Estimated by a model fitted to DFT

- film of Zr₂InN (0001) on aluminum (111): ML-predicted r2SCAN+rVV10 work of separation 3.5 J/m²